The numbers that follow are not calculations or measurements: all are machine-learned estimates of what the specified method would give. Some random noise has been added.

The defect binding energy (pair and separate parts all uncharged, positive means bound) that surrogate HSE06 assigns to one Sb atom in place of a host Te atom and one Ni atom in an interstitial position side by side in CdTe is 0.99 eV.
The surrogate HSE06 value of the pairing energy (isolated neutral defects minus neutral pair, positive if bound) for the Cd_Ca substitutional defect next to the Li_Ca substitutional defect in CaF2 is about 1.0 eV.
As for one Ni atom in an interstitial position located at the Ge(001)/SrSi boundary (remark: an idealized interface), the dopant segregation energy with surrogate r2SCAN comes out at about -1.9 eV.
Surrogate HSE06 | the Na interstitial taken up by the Al monovacancy in wurtzite AlN (remark: all defects neutral) | pair binding energy | about 7.9 eV
Result for substitutional Ru on the Si site adjacent to substitutional In on the Si site in SiGe (F-43m), surrogate HSE06 level, association energy (energy released on pairing, with all species neutral): 0.8 eV.
Estimated binding energy (neutral pair relative to its separate neutral parts, positive if bound) for the 1NN complex of interstitial Cl with Al at a site normally held by Cu in Cu2O (Pn-3m) (surrogate HSE06): about 2.04 eV.
The surrogate HSE06 binding energy (separated minus paired, all defects neutral) for a pair of adjacent defects in Y2O3 (Ia-3) comprising substitutional Zr on the Y site and Bi substituting for Y is about 1.01 eV.
What does surrogate r2SCAN give for the segregation energy (energy change on moving the dopant from inside the semiconductor to its most stable interface site) of Ru at an interstitial site at an interface site in the WNi4/Si(111) stack (remark: an idealized interface)? -2.0 eV.
Question: For TiN(001) in contact with ζ-Fe2N-type V2C(110) across an interface containing Cl at a coverage of 1/4 ML (remark: not checked against measurements), what is the work of adhesion (energy per area to part the interface into relaxed surfaces, leaving the impurity where the energy is lower) in surrogate r2SCAN? Answer: 0.2 J/m².
This section concerns one Sc atom in an interstitial position where amorphous Al0.6Si0.4O1.7 meets Si(001) (remark: an idealized interface; a learned potential made the glass), whose segregation energy (dopant energy at the best interface site minus that inside the semiconductor) in surrogate r2SCAN is -2.08 eV.
Using surrogate r2SCAN, we find that the interfacial segregation energy for Al substituting for Ge at the interface of Ge(001) with an overlayer of amorphous SiO2 (remark: an idealized interface; a learned potential made the glass) is -2.3 eV.
